Ti₂AsPo₂ (No. 8) by ML-r2SCAN+rVV10 => reflectivity at 650 nm 44.1 %
Na₂SiO₃ (No. 12), (1 1 0) slab by ML-r2SCAN+rVV10 => predicted electronic band gap of the surface 3.51 eV
Pd₅Bi₂Cu₅Zn₄ (No. 71) by ML-DFT-r2SCAN => speed of longitudinal sound waves 3.96 km s⁻¹
InSr₃P₃ (No. 64) by ML-r2SCAN+rVV10 => F_vib(1000 K) -419 meV per atom
Ir₂Ho (No. 194) by ML-DFT-r2SCAN => reflectivity at 550 nm 62.3 %
Mn2P4O13 (P21/c) by ML-r2SCAN+U and HSE06 => refraction index 1.71
GaNb₃Sc₂Si₄ (No. 115) by ML-DFT-r2SCAN => Im ε_inter at ħω = 1.5 eV 25.2
TiFe₂ZnO₆ (No. 146) by ML-DFT-HSE06 => electronic polarisability 14.7 Å³ per formula unit
Cr₄AlHfS₈ (No. 216) by ML-DFT-r2SCAN => K 87 GPa
α-PbO2-type MgF₂ by ML-r2SCAN+rVV10 => F_vib(1000 K) -212 meV per atom
PdCe₄Ba (No. 15) by ML-DFT-r2SCAN => K/μ 1.69
Mg₇Ba₉Sb₁₆As (No. 12) by ML-r2SCAN+rVV10 => cohesive energy Ec 3.41 eV atom⁻¹